Predictions of a model fitted to DFT for materials that may not exist

With ML-r2SCAN+rVV10, we obtain for an orthorhombic ZnGeN2(010)/cubic GaSb(110) junction (remark: this method failed a lab check) a work of separation of 1.06 J/m².
Calculations on P42/mnm RuO2(110) on Fm-3m Cu(100), fit 3 with ML-r2SCAN+rVV10 (remark: this method failed a lab check) yield a work of separation of 1.98 J/m².
With ML-r2SCAN+rVV10, we obtain for a cubic V3Sn(100)/SiC(110) (F-43m) junction (remark: this method failed a lab check) a work of separation of 3.87 J/m².
Calculations on a hexagonal Ho(10-10)/scheelite-type CaZnF4(101) junction with ML-r2SCAN+rVV10 (remark: this method failed a lab check) yield a work of separation of 2.86 J/m².
Calculations on a cubic LaPt2(111)/α2-Ti3Al(0001) junction, coincidence cell 2 with ML-r2SCAN+rVV10 (remark: this method failed a lab check) yield a work of separation of 3.43 J/m².
With ML-r2SCAN+rVV10, we obtain for a cubic Si(110)/monoclinic AlNbO4(110) junction (remark: this method failed a lab check) a work of separation of 1.28 J/m².
Calculations on Fd-3m MgCu2(100) on P63/mmc InSe(0001), fit 2 with ML-r2SCAN+rVV10 (remark: this method failed a lab check) yield a work of separation of 0.83 J/m².
Calculations on Fm-3m Na2S(111) on P21/m TaSe3(001) with ML-r2SCAN+rVV10 (remark: this method failed a lab check) yield a work of separation of 0.32 J/m².
With ML-r2SCAN+rVV10, we obtain for a hexagonal Mg(10-11)/pyrochlore Ca2Nb2O7(110) junction (remark: this method failed a lab check) a work of separation of 0.87 J/m².
With ML-r2SCAN+rVV10, we obtain for P3121 GeO2(10-10) on P3121 GaPO4(10-12), fit 2 (remark: this method failed a lab check) a work of separation of 2.47 J/m².
Calculations on C2/c SrSiO3(10-1) on C2/m Ta2Te3(20-1) with ML-r2SCAN+rVV10 (remark: this method failed a lab check) yield a work of separation of 0.29 J/m².
Calculations on a monoclinic TaAs2(100)/cubic PbTe(110) junction with ML-r2SCAN+rVV10 (remark: this method failed a lab check) yield a work of separation of 0.99 J/m².
With ML-r2SCAN+rVV10, we obtain for a hexagonal NdGa2(0001)/cubic Ho2O3(110) junction (remark: this method failed a lab check) a work of separation of 1.56 J/m².
Calculations on an orthorhombic Ca2Sn(100)/tetragonal Ca2ZnN2(001) junction with ML-r2SCAN+rVV10 (remark: this method failed a lab check) yield a work of separation of 1.17 J/m².
Calculations on a fcc Cu(111)/orthorhombic Rb2PtS2(011) junction with ML-r2SCAN+rVV10 (remark: this method failed a lab check) yield a work of separation of 0.65 J/m².
With ML-r2SCAN+rVV10, we obtain for a cubic ScSe(100)/hexagonal ZnO(10-10) junction (remark: this method failed a lab check) a work of separation of 1.53 J/m².
Calculations on a bcc Ta(100)/hexagonal PbI2(0001) [4H polytype] junction with ML-r2SCAN+rVV10 (remark: this method failed a lab check) yield a work of separation of 1.10 J/m².
Calculations on an orthorhombic NiSi(001)/tetragonal Ta2Ni(101) junction with ML-r2SCAN+rVV10 (remark: this method failed a lab check) yield a work of separation of 4.85 J/m².
With ML-r2SCAN+rVV10, we obtain for a hexagonal ZnO(10-10)/rhombohedral KBrO3(11-20) junction (remark: this method failed a lab check) a work of separation of 0.64 J/m².
With ML-r2SCAN+rVV10, we obtain for an orthorhombic W2C(101)/tetragonal Ga2AsP(100) [zincblende (110)] junction (remark: this method failed a lab check) a work of separation of 2.78 J/m².
Calculations on a hexagonal Ti2AlC(0001)/tetragonal Ga2AsP(001) [zincblende (100)] junction with ML-r2SCAN+rVV10 (remark: this method failed a lab check) yield a work of separation of 3.26 J/m².
Calculations on a tetragonal InGaAs2(001) [zincblende (100)]/rock-salt LiI(100) junction, coincidence cell 2 with ML-r2SCAN+rVV10 (remark: this method failed a lab check) yield a work of separation of 0.34 J/m².
With ML-r2SCAN+rVV10, we obtain for a cubic SrS(100)/orthorhombic Ca2SiO4(100) junction (remark: this method failed a lab check) a work of separation of 0.82 J/m².
With ML-r2SCAN+rVV10, we obtain for a cubic TiW(111) [bcc (111)]/monoclinic NbSb2(20-1) junction (remark: this method failed a lab check) a work of separation of 3.23 J/m².